Task: estimate the ML-r²SCAN result for cubic zinc aluminum ruthenium silicide (ZnAlRuSi) [F-43m].
Answer: formation enthalpy -0.2 eV atom⁻¹

Task: estimate the ML-r²SCAN result for monoclinic Y3Zn13Ag2Pd15 intermetallic [Cm].
Answer: formation enthalpy -0.6 eV atom⁻¹

Task: estimate the ML-r2SCAN+rVV10 result for rhombohedral NiTi8CO8 [R3m].
Answer: formation enthalpy -2.5 eV atom⁻¹

Task: estimate the ML-r²SCAN result for orthorhombic scandium tantalum carbide (ScTa3C4) [Cmmm].
Answer: formation enthalpy -0.8 eV atom⁻¹

Task: estimate the ML-r²SCAN result for Ba7In13 [P-3m1].
Answer: formation enthalpy -0.6 eV atom⁻¹

Q: What does ML-r²SCAN give for monoclinic Gd3La9OCl34 [Pm]?
A: The formation enthalpy is -2.8 eV atom⁻¹.

Task: estimate the ML-HSEsol result for Zn16Si15BiAs31Po [P1].
Answer: formation enthalpy -0.2 eV atom⁻¹

Q: What does ML-r²SCAN give for orthorhombic iridium gallium germanide (IrGa2Ge) [Cmcm]?
A: The formation enthalpy is -0.3 eV atom⁻¹.

Task: estimate the ML-r²SCAN result for BeTcN2 [C2221].
Answer: formation enthalpy -0.6 eV atom⁻¹

Q: What does ML-HSE give for triclinic RaCu2TiLa4 intermetallic [P-1]?
A: The formation enthalpy is 0.0 eV atom⁻¹.

Task: estimate the ML-r²SCAN result for orthorhombic cobalt hafnium nitride (CoHf6N4) [Cmcm].
Answer: formation enthalpy -1.5 eV atom⁻¹

Q: What does ML-r²SCAN give for rhombohedral Cd2Ta9La4CaO8 [R3m]?
A: The formation enthalpy is -1.9 eV atom⁻¹.

Task: estimate the ML-HSE06+D3 result for tetragonal Mg2SeS [P-4m2].
Answer: formation enthalpy -1.5 eV atom⁻¹

Q: What does ML-r2SCAN+rVV10 give for BiIn3O6 [P21/c]?
A: The formation enthalpy is -1.7 eV atom⁻¹.

Q: What does ML-r2SCAN+rVV10 give for La6Ir3Ag [P21/m]?
A: The formation enthalpy is -0.6 eV atom⁻¹.

Q: What does ML-r2SCAN+rVV10 give for monoclinic NaSeH·H2O [C2/m]?
A: The formation enthalpy is -0.9 eV atom⁻¹.

Task: estimate the ML-r²SCAN result for tetragonal hafnium osmium platinum antimonide (Hf2OsPtSb2) [I-42d].
Answer: formation enthalpy -0.9 eV atom⁻¹

Task: estimate the ML-r2SCAN+U+rVV10 result for monoclinic Ag3NiCuK2I6Cl6 [C2].
Answer: formation enthalpy -0.7 eV atom⁻¹

Q: What does ML-r²SCAN give for Ca4Y4GaCu6Ag [Amm2]?
A: The formation enthalpy is -0.2 eV atom⁻¹.

Q: What does ML-r2SCANh give for triclinic FeBi23Si2O40 [P1]?
A: The formation enthalpy is -1.5 eV atom⁻¹.

Q: What does ML-r²SCAN give for triclinic lanthanum neodymium bismuth selenide (LaNd3Bi4Se12) [P1]?
A: The formation enthalpy is -1.3 eV atom⁻¹.

Task: estimate the ML-r2SCAN+rVV10 result for triclinic C26H18Cl2N2Ni [P-1].
Answer: formation enthalpy 0.0 eV atom⁻¹

Task: estimate the ML-r²SCAN result for triclinic silver iridium nitride (AgIr7N16) [P1].
Answer: formation enthalpy 0.3 eV atom⁻¹

Task: estimate the ML-r²SCAN result for orthorhombic CaLa2Zn2 intermetallic [Cmcm].
Answer: formation enthalpy -0.2 eV atom⁻¹

Q: What does ML-r2SCAN+U give for Ra2NiF6 [I4/mmm]?
A: The formation enthalpy is -3.5 eV atom⁻¹.

Task: estimate the ML-r²SCAN result for rhombohedral Ba4Ta2Zn7Pt3 intermetallic [R-3m].
Answer: formation enthalpy -0.4 eV atom⁻¹

Task: estimate the ML-r²SCAN result for monoclinic yttrium tantalum boride (YTa10B36) [Pm].
Answer: formation enthalpy -0.5 eV atom⁻¹

Task: estimate the ML-r²SCAN result for cubic Zn2Cu3Pt19 intermetallic [Fm-3m].
Answer: formation enthalpy -0.2 eV atom⁻¹

Task: estimate the ML-r²SCAN result for orthorhombic Ca3In8Sn3 intermetallic [Immm].
Answer: formation enthalpy -0.3 eV atom⁻¹

Q: What does ML-r²SCAN give for trigonal strontium chromium neptunium oxide (SrCrNpO6) [P-31c]?
A: The formation enthalpy is -2.8 eV atom⁻¹.

Q: What does ML-r²SCAN give for tetragonal Y2Pt4AlSn3 intermetallic [P-4m2]?
A: The formation enthalpy is -0.9 eV atom⁻¹.

Q: What does ML-r²SCAN give for tetragonal Sr2Ti3GaAl4 intermetallic [P-4m2]?
A: The formation enthalpy is -0.2 eV atom⁻¹.